Estimated by a model fitted to DFT

- monoclinic HfO2, complex of the Na_i defect and H at an interstitial site at nearest-neighbour separation: ML-estimated HSE06 defect-pair binding energy for H_i(+1) + Na_i(+1) → H_i–Na_i(+2) -0.09 eV
- 4H-SiC, 1NN complex of Sc substituting for Si with an interstitial Ni atom: ML-estimated HSE06 binding energy for E_F pinned at the conduction band's bottom 0.35 eV
- beta-Ga2O3 in C2/m, Hf_Ga-Ta_Ga pair: estimated HSE06 association energy for Hf_Ga(+1) + Ta_Ga(+1) → Hf_Ga–Ta_Ga(+2) -0.27 eV
- InGaZnO4 in P2/m, Ta substituting for Ga next to a Ti atom occupying an In site, an ordered alloy: estimated HSE06 neutral binding energy -0.37 eV
- zinc-blende GaAs, selenium in place of one arsenic atom paired with tin replacing a gallium atom: ML-predicted HSE06 binding energy with pair and constituents neutral 0.16 eV
- m-ZrO2, Ag_Zr-Ca_Zr complex: ML-HSE06 fixed-charge binding energy (q = -4) -0.33 eV
- rutile SnO2 in P42/mnm, Si on the Sn sublattice paired with Be substituting for Sn at nearest-neighbour distance: estimated HSE06 energy gain upon Be_Sn(-1) + Si_Sn(0) → Be_Sn–Si_Sn(-1) 0.61 eV
- quartz (SiO2) in P3221, C_O-Cr_i complex: ML-predicted HSE06 energy released by the reaction C_O(-2) + Cr_i(0) → C_O–Cr_i(-2) 1.28 eV